Estimates from a network trained on simulations for materials that may not exist (not simulated directly)

ML-RPBE run on ErPdZn [P-62m], (10-10) surface finished: E_ads(N) from RPBE = -1.08 eV
ML-RPBE run on hexagonal Nb₂RuAl₃ [P6₃/mmc], (0001) surface finished: E_ads(C) from RPBE = 1.67 eV